Surrogate-model predictions

ML-predicted HSE06 run on m-ZrO2, complex formed by a fluorine interstitial and a vanadium interstitial finished: binding energy E_b for (F_i–vanadium_i)^{•} formed from F_i′ + vanadium_i^{••} (isolated defects minus complex) = 0.74 eV
ML-predicted HSE06 run on 4H-silicon carbide, complex formed by a vanadium interstitial defect and substitutional B on the C site (remark: shallow levels aren't counted) finished: (2+/1+) CTL above the VBM = 1.22 eV
surrogate HSE06 run on monoclinic HfO2 (P21/c), nearest-neighbour configuration of a single Ta atom replacing Hf and P on the O sublattice finished: neutral complex dissociation energy = 2.96 eV
estimated hybrid DFT (HSE06) run on theta-Al2O3, pair made of vanadium in an interstitial position and a silicon atom occupying an aluminum lattice site finished: binding energy ((Si(Al)–vanadium(i))[-1] formed from Si(Al)[-1] + vanadium(i)[0], positive = bound) = 1.44 eV
estimated HSE06 run on wurtzite GaN, fluorine replacing a nitrogen atom paired with molybdenum in place of one gallium atom (remark: shallow levels aren't counted) finished: position of the +3/+2 level above the VBM = 1.15 eV